Calculated results with some random noise added

approximate HSE06 run on monoclinic HfO2, nearest-neighbor pair of S replacing an O atom and a S_O substitution (remark: a level of S_O–S_O may be missing) finished: neutral complex dissociation energy = 0.32 eV
approximate HSE06 run on 4H-SiC, Sc_Si-H_i complex finished: binding energy (positive if they attract) (Fermi level at mid-gap) = 2.05 eV
approximate HSE06 run on α-Al2O3, Zn on the Al sublattice immediately neighbouring a single O vacancy finished: binding energy with the Fermi level at mid-gap = 1.4 eV
approximate HSE06 run on wurtzite GaN in P63mc, nearest-neighbor pair of a phosphorus atom occupying a nitrogen site and cadmium substituting for gallium (remark: Cd_Ga–P_N can rearrange into a lower defect) finished: binding energy for Cd_Ga(-1) + P_N(0) → Cd_Ga–P_N(-1) = -0.12 eV